These calculated values have been blurred a little, so none is exact.

As for monolayer zirconium nitride chloride stacked on monolayer Mo0.25W0.75Te2 (remark: unreliable, as it has next to no gap; this method failed a lab check: barrier for holes), the ΔE_v (Mo0.25W0.75Te2 relative to ZrNCl) with approximate r2SCAN+rVV10 with HSE06 band edges comes out at about 2.82 eV.
[approximate r2SCAN+rVV10 with HSE06 band edges] The ΔE_v (HfNBr relative to InSe) for monolayer indium monoselenide stacked on monolayer hafnium nitride bromide (remark: this method failed a lab check: barrier for holes) is -0.9 eV.
Evaluating the ΔE_v (WTe2 relative to BiOCl) for BiOCl on WTe2 (remark: unreliable, as it has next to no gap; this method failed a lab check: barrier for holes) with approximate r2SCAN+rVV10 with HSE06 band edges gives 3.4 eV.
For reference, the approximate r2SCAN+rVV10 with HSE06 band edges ΔE_v (ZrSSe relative to MoO3) for monolayer molybdenum trioxide stacked on monolayer ZrSSe (remark: unreliable, as it has next to no gap; this method failed a lab check: barrier for holes) is 2.4 eV.
We consider monolayer lanthanum oxychloride stacked on monolayer SiH (remark: this method failed a lab check: barrier for holes), for which the approximate r2SCAN+rVV10 with HSE06 band edges ΔE_v (SiH relative to LaOCl) is about 2.67 eV.
Density functional theory with approximate r2SCAN+rVV10 with HSE06 band edges puts the ΔE_v (ZrSe2 relative to SnS) for SnS on ZrSe2 (remark: unreliable, as it has next to no gap; this method failed a lab check: barrier for holes) at about 0.02 eV.
The approximate r2SCAN+rVV10 with HSE06 band edges ΔE_v (PtSe2 relative to GeSe) for monolayer germanium selenide stacked on monolayer platinum diselenide (remark: this method failed a lab check: barrier for holes) is -1.23 eV.
The ΔE_v (BiI3 relative to SnS) obtained with approximate r2SCAN+rVV10 with HSE06 band edges for monolayer tin monosulfide stacked on monolayer bismuth triiodide (remark: this method failed a lab check: barrier for holes) is about -1.7 eV.
Checked the approximate r2SCAN+rVV10 with HSE06 band edges ΔE_v (BiITe relative to Mo0.75W0.25Se2) for monolayer Mo0.75W0.25Se2 stacked on monolayer BiITe (remark: this method failed a lab check: barrier for holes) and got -0.3 eV.
Result for CH on GaS (remark: this method failed a lab check: barrier for holes), approximate r2SCAN+rVV10 with HSE06 band edges level, ΔE_v (GaS relative to CH): -1.3 eV.
For the ΔE_v (WSe2 relative to CdPSe3) for CdPSe3 on WSe2 (remark: this method failed a lab check: barrier for holes), the approximate r2SCAN+rVV10 with HSE06 band edges value is about 1.11 eV.
In this work, the ΔE_v (BiITe relative to HfSe3) for monolayer hafnium triselenide stacked on monolayer BiITe (remark: this method failed a lab check: barrier for holes) at the approximate r2SCAN+rVV10 with HSE06 band edges level is -0.59 eV.
Result for monolayer MoSi2N4 stacked on monolayer platinum ditelluride (remark: this method failed a lab check: barrier for holes), approximate r2SCAN+rVV10 with HSE06 band edges level, ΔE_v (PtTe2 relative to MoSi2N4): 1.30 eV.
The approximate r2SCAN+rVV10 with HSE06 band edges data give the ΔE_v (SnS relative to Mo0.25W0.75S2) for monolayer Mo0.25W0.75S2 stacked on monolayer tin monosulfide (remark: this method failed a lab check: barrier for holes) as about 1.03 eV.
The short answer is that the approximate r2SCAN+rVV10 with HSE06 band edges ΔE_v (BiTeBr relative to MgPSe3) for monolayer MgPSe3 stacked on monolayer bismuth tellurobromide (remark: this method failed a lab check: barrier for holes) is about -0.63 eV.
For the ΔE_v (ZrSe2 relative to MoSTe) of monolayer MoSTe stacked on monolayer zirconium diselenide (remark: unreliable, as it has next to no gap; this method failed a lab check: barrier for holes), approximate r2SCAN+rVV10 with HSE06 band edges yields about -0.36 eV.
System: MoO3 on Bi2Te2Se (remark: unreliable, as it has next to no gap; this method failed a lab check: barrier for holes); functional: approximate r2SCAN+rVV10 with HSE06 band edges; ΔE_v (Bi2Te2Se relative to MoO3): 2.78 eV.
